Values estimated by a neural network for possibly hypothetical materials:

At the ML-r2SCAN meta-GGA level, SrPt3Al2 [No. 191] shows a G-modulus of 76 GPa. At the ML-r2SCAN meta-GGA level, Hf4Zr3Al4Co4 [No. 4] shows a predicted Eg of 0.00 eV. According to ML-r2SCAN meta-GGA, the (0 1 1) face of YCo2Ga5 [No. 71] has a surface energy γ of 1.35 J/m^2. According to an ML model of the study of adsorption in HSE06+D4 (starting from r2SCAN's structures), the (0 1 0) face of Y2GeAs [No. 63] has a ΔE_O* (HSE06+D4) of -1.26 eV. According to ML-r2SCAN with HSE06 band edges, the Ge(001)/Y5Sn3 interface (remark: this method failed a lab check) has a Schottky barrier height for electrons of 0.30 eV. According to ML-r2SCAN+rVV10 with HSE06 band edges, monolayer SnSe2 on Bi(01-12) (remark: this method failed a lab check) has a Schottky barrier height for electrons of 0.12 eV. According to ML-r2SCAN meta-GGA, crystalline TiVN2 on amorphous HfSiO4 with 7 O/nm² between them (remark: a learned potential made the glass) has a work of separation with slabs frozen at the interface geometry of 2.51 J/m^2. At the ML-r2SCAN+rVV10 with HSE06 band edges level, monolayer α-In2Se3 (tetrahedral In down) on Cd(0001) (remark: this method failed a lab check) shows a Schottky barrier height for electrons of 0.08 eV.